{"formula": "monolayer PtSe2 on Cd(10-10)", "xc": "ML-r2SCAN+rVV10 with HSE06 band edges", "remark": "this method failed a lab check", "electron barrier [eV]": 0.7}
{"formula": "aluminium arsenate", "sg": "P2/c", "xc": "ML-HSE06 hybrid DFT", "electronic permittivity": 3.5}
{"formula": "Mg35In9Ga4Ag14Sn3", "sg": "I4/mcm", "case": "In–Mg antisite pair, charge: 0", "xc": "ML-r2SCAN meta-GGA", "energy to exchange two nearby atoms [eV]": 0.1}
{"formula": "TmWO4Cl", "sg": "P-1", "xc": "ML-HSEsol", "remark": "without LO-TO splitting", "highest zone-center phonon [cm-1]": 1031}